Zr₆In₃Cu₄P₆Rh₈ (space group P6̄2m) | ML-r²SCAN | predicted band gap 0.00 eV
Cs₂HgS₂ (space group I4/mmm) | ML-r2SCAN+rVV10 | predicted band gap 2.56 eV
LaRh₃Ga₂ (space group P6/mmm) | ML-r²SCAN | predicted band gap 0.00 eV
Zn3Si4Ge2Se9 (space group Cmce) | ML-r2SCAN+rVV10 | predicted band gap 1.18 eV
Ta3Ti17Ni12W6 (space group I-43m) | ML-r²SCAN | predicted band gap 0.00 eV
Ca₆La₃Mg₆CuRh₈ (space group P6̄2m) | ML-r²SCAN | predicted band gap 0.00 eV
Pt₂In₂Ge₅ (space group P3̄m1) | ML-r2SCAN+rVV10 | predicted band gap 0.00 eV
Y4ScPd5 (space group P4/mmm) | ML-GGA-PBEsol | predicted band gap 0.00 eV
Ca₂ScPt₃Si₄ (space group P4̄m2) | ML-r²SCAN | predicted band gap 0.00 eV
Na₂OsF₆ (space group P1) | ML-r²SCAN | predicted band gap 0.76 eV
Sc3ReO (space group Pm-3m) | ML-r2SCAN+rVV10 | predicted band gap 0.00 eV
Ca₇Ge₃N₂ (space group I4/mmm) | ML-r²SCAN | predicted band gap 0.00 eV